- Ga₃(BO₃)₂F₃ in C2/c, at T = 300 K: ML-r2SCAN meta-GGA median free path ℓ of the phonons that carry heat 48 nm
- ekanite (Ca₂ThSi₈O₂₀), at T = 300 K: ML-r2SCAN meta-GGA median free path ℓ of the phonons that carry heat 1.60 nm
- Ge₂S₃ in P2₁/m, at T = 300 K: ML-r2SCAN+rVV10 median free path ℓ of the phonons that carry heat 21.3 nm
- MgRh₂Se₄ (magnesium rhodium selenide) in Fd3̄m, at T = 300 K: ML-r2SCAN meta-GGA median free path ℓ of the phonons that carry heat 135 nm
- GdCu2InO4 in Pnma, at 300 K: ML-r2SCAN meta-GGA median free path ℓ of the phonons that carry heat 100 nm
- ZnTeO₄ in P2₁/c, at T = 300 K: ML-r2SCAN+U median free path ℓ of the phonons that carry heat 35.8 nm
- CaHg₂O₃ (calcium mercury oxide) in Imm2, at T = 300 K: ML-r2SCAN meta-GGA median free path ℓ of the phonons that carry heat 10.3 nm
- AgCoZnF₆ (silver cobalt zinc fluoride) in P3̄1c, at T = 300 K: ML-r2SCAN+U median free path ℓ of the phonons that carry heat 8.0 nm